1. NiTe5O11 (#15): ML-r²SCAN average electron effective mass 3.4 m_e
2. GaCsH4 (#62): ML-r²SCAN average electron effective mass 0.92 m_e
3. CoCuRb2Br6 (#2): ML-r2SCAN+U+rVV10 average electron effective mass 1.36 m_e
4. UThNa2N4 (#10): ML-r²SCAN average electron effective mass 4.9 m_e
5. HgCaO2 (#166): ML-r2SCAN, without spin-orbit coupling, over all directions average electron effective mass 0.67 m_e
6. FeNiAg2F7 (#74): ML-r2SCAN+U average electron effective mass 14.8 m_e
7. LaZnCsTe3 (#1): ML-r2SCAN+rVV10 average electron effective mass 0.73 m_e
8. SbAsSe4 (C2/m): ML-r2SCAN+rVV10 average electron effective mass 0.230 m_e